According to ML-r2SCAN, Si4C3O12 (P31m) has a r2SCAN electronic dielectric constant of 2.25.
At the ML-r²SCAN+rVV10 level, NaAgCu2Se2 (sodium silver copper selenide) (C2/m) shows a formation energy of -0.39 eV per atom.
According to ML-r²SCAN+rVV10 with HSE06 band edges, ε-Cu15Si4(100)/antiferroelectric PbZrO3(011) (remark: this method failed a lab check) has a φBn of 1.08 eV.
At the ML-r²SCAN+rVV10 level, a (100) slab of Sr2CaGa2P4 (strontium calcium gallium phosphide) (C2/m) (from the bulk band edges) shows a valence band maximum below the vacuum level of 4.21 eV.